Surrogate-model predictions

Q: What does surrogate DFT (r2SCAN) give for the F–vacancy pair moving on the Ni sublattice in orthorhombic nickel monosilicide (Pnma, no. 62)?
A: The migration barrier is 1.99 eV.

Task: estimate the ML-predicted DFT (r2SCAN) result for migration of the P interstitial in rhombohedral yttrium oxyfluoride (R-3m, no. 166) (q=+1).
Answer: migration barrier 1.21 eV

Task: estimate the ML-predicted DFT (r2SCAN) result for migration of the Mo interstitial in tetragonal strontium titanate (I4/mcm, no. 140) (q=+3).
Answer: migration barrier 2.11 eV

Task: estimate the surrogate hybrid DFT (HSE06) result for a nearest-neighbor Be(In)–Li(In) pair in indium phosphide (InP).
Answer: pairing energy ((Be(In)–Li(In))^3- from Be(In)^- + Li(In)^2-, positive if bound) -0.59 eV

Q: What does estimated DFT (r2SCAN) give for migration of the Ru interstitial in tetragonal zirconia (P42/nmc, no. 137) (q=+3)?
A: The migration barrier is 2.45 eV.

Task: estimate the surrogate hybrid DFT (HSE06) result for Ba on In's site next to Fe on Zn's site in InGaZnO4 (P2/m) (an ordered alloy) (remark: shallow levels aren't counted).
Answer: (+/2+) defect level above the top of the valence band 0.11 eV

Q: What does ML-hybrid DFT (HSE06) give for interstitial Cr next to interstitial Cr in diamond cubic Si (Fd-3m)?
A: The pairing energy (Fermi energy at the conduction band edge, positive if bound) is 0.98 eV.

Q: What does ML-hybrid DFT (HSE06) give for Hf on Ga's site next to interstitial Li in CuAu-I ordered InGaAs2 (P-4m2) (an ordered alloy)?
A: The pairing energy (neutral defects, positive if bound) is -0.23 eV.

Q: What does ML-estimated hybrid DFT (HSE06) give for O on N's site next to interstitial Mn in wurtzite GaN (P63mc)?
A: The pairing energy ((O(N)–Mn(i))^0 from O(N)^+ + Mn(i)^0 + e⁻, positive if bound) is 0.26 eV.

Q: What does ML-estimated hybrid DFT (HSE06) give for a nearest-neighbor Ta(Si)–Be(i) pair in 4H-silicon carbide (remark: shallow levels aren't counted)?
A: The (−/0) defect level above the top of the valence band is 2.84 eV.

Task: estimate the ML-estimated hybrid DFT (HSE06) result for a nearest-neighbor Cl(i)–Co(i) pair in zincblende zinc sulfide (F-43m, no. 216) (remark: shallow levels aren't counted).
Answer: (2+/3+) defect level above the top of the valence band 0.01 eV

Q: What does ML-hybrid DFT (HSE06) give for a nearest-neighbor Cl(P)–In(Ga) pair in gallium phosphide (GaP)?
A: The pairing energy (neutral defects, positive if bound) is 0.43 eV.

Q: What does ML-hybrid DFT (HSE06) give for Re on Be's site next to interstitial Cu in wurtzite BeO (P63mc)?
A: The pairing energy ((Re(Be)–Cu(i))^0 from Re(Be)^- + Cu(i)^+, positive if bound) is 2.4 eV.

Q: What does ML-estimated hybrid DFT (HSE06) give for Ge on Si's site next to interstitial Na in β-Si3N4 (P63/m)?
A: The pairing energy (Fermi energy at the conduction band edge, positive if bound) is 0.23 eV.

Q: What does estimated hybrid DFT (HSE06) give for a nearest-neighbor In(Hf)–La(Hf) pair in monoclinic hafnium oxide (P21/c, no. 14)?
A: The pairing energy ((In(Hf)–La(Hf))^+ from In(Hf)^+ + La(Hf)^0, positive if bound) is 1.25 eV.

Q: What does ML-estimated hybrid DFT (HSE06) give for a nearest-neighbor Al(Si)–Ni(Si) pair in zircon-type ZrSiO4 (remark: shallow levels aren't counted)?
A: The (0/+) defect level above the top of the valence band is 0.52 eV.